tetragonal Gd7GaPt6 [I4mm, #107] / ML-DFT-r2SCAN / Poisson's coefficient ν 0.369
orthorhombic LaTb2Mg2TlPd [Imm2, #44] / ML-DFT-r2SCAN / Poisson's coefficient ν 0.288
orthorhombic ThRhC2 [Amm2, #38] / ML-DFT-r2SCAN / Poisson's coefficient ν 0.322
monoclinic BiTe [Pm, #6] / ML-r²SCAN+rVV10 / Poisson's coefficient ν 0.272
triclinic C34H26Ba2N8O10 [P-1, #2] / ML-r²SCAN+rVV10 / Poisson's coefficient ν 0.333
monoclinic Mn2SbSe3 [Pm, #6] / ML-DFT-r2SCAN / Poisson's coefficient ν 0.299
Ni3Se2 [R32] / ML-DFT-r2SCAN / Poisson's coefficient ν 0.294
tetragonal Cs2HgSnTe4 [I-42m, #121] / ML-DFT-r2SCAN / Poisson's coefficient ν 0.255
hexagonal BaNi5 [P6/mmm, #191] / ML-DFT-r2SCAN / Poisson's coefficient ν 0.314
orthorhombic ordered CaTe0.75Se0.25 [Pmmm, #47] / ML-r²SCAN+rVV10 / Poisson's coefficient ν 0.228
NdCuAg3 [I4mm] / ML-DFT-r2SCAN / Poisson's coefficient ν 0.407
Be12SiGe2N12 [P-43m] / ML-DFT-r2SCAN / Poisson's coefficient ν 0.180
monoclinic Al6Fe9Rh3Au8 [Pm, #6] / ML-DFT-r2SCAN / Poisson's coefficient ν 0.359
tetragonal InPt2PdB [P4/mmm, #123] / ML-DFT-r2SCAN / Poisson's coefficient ν 0.415
tetragonal Mg2NaZn [P4/mmm, #123] / ML-DFT-r2SCAN / Poisson's coefficient ν 0.267
tetragonal MgCrSn4 [I4/mcm, #140] / ML-DFT-r2SCAN / Poisson's coefficient ν 0.283
monoclinic Ca2LaInSe4 [P2/m, #10] / ML-r²SCAN+rVV10 / Poisson's coefficient ν 0.262
trigonal BiRu2O6 [P321, #150] / ML-DFT-r2SCAN / Poisson's coefficient ν 0.303
hexagonal Y7Sc7Ge17Sb2C3 [P-6m2, #187] / ML-r²SCAN+rVV10 / Poisson's coefficient ν 0.234
rhombohedral TbAgAl4Ge2 [R-3m, #166] / ML-DFT-r2SCAN / Poisson's coefficient ν 0.247
tetragonal Ba7NiBSbO12 [I4mm, #107] / ML-r²SCAN+U / Poisson's coefficient ν 0.291
rhombohedral LuCr2InS6 [R-3m, #166] / ML-DFT-r2SCAN / Poisson's coefficient ν 0.290
monoclinic Hf2Mg3Zr3Ga3Sn5 [C2, #5] / ML-DFT-r2SCAN / Poisson's coefficient ν 0.235
rhombohedral Ti20CoNi7C12 [R-3m, #166] / ML-DFT-r2SCAN / Poisson's coefficient ν 0.279
trigonal Mn2FeTe6Ir5 [P-31m, #162] / ML-r²SCAN+rVV10 / Poisson's coefficient ν 0.307
orthorhombic Nb6Cr5Mn [Immm, #71] / ML-DFT-r2SCAN / Poisson's coefficient ν 0.352
La2Sc9Sn16P2Ru2 [P-1] / ML-DFT-r2SCAN / Poisson's coefficient ν 0.280
triclinic Ba(AsF6)F [P-1, #2] / ML-r²SCAN+rVV10 / Poisson's coefficient ν 0.296
tetragonal Ca48Fe6Ir5 [P4/mmm, #123] / ML-DFT-r2SCAN / Poisson's coefficient ν 0.261
tetragonal Pd5Al2In [I4/mmm, #139] / ML-DFT-r2SCAN / Poisson's coefficient ν 0.356
triclinic Hg2OS [P1, #1] / ML-DFT-r2SCAN / Poisson's coefficient ν 0.335
monoclinic Ni4Sn18Sb15Se2S3 [C2/m, #12] / ML-r²SCAN+rVV10 / Poisson's coefficient ν 0.282